Estimated by a model fitted to DFT

When I on S's site next to interstitial C in zinc-blende ZnS in F-43m is calculated with ML-estimated HSE06 (remark: shallow levels aren't counted), the E_c − ε(+/0) is 1.43 eV.